1. amorphous As₁₈Ge₃₆Sb₁₄Se₃₂: ML-r2SCAN (remark: a learned potential made the glass) static dielectric constant 21.6